A fitted model's guesses for possibly hypothetical materials

Calculations on SrAg5Ga2 in Immm with ML-DFT-r2SCAN yield an absorptive part of the interband relative permittivity at 1.5 eV of 21.1.

With ML-r²SCAN+rVV10, we obtain for KMoO2F in #152 an electronic density of states at the Fermi level N(E_F) of 0.131 per eV per atom.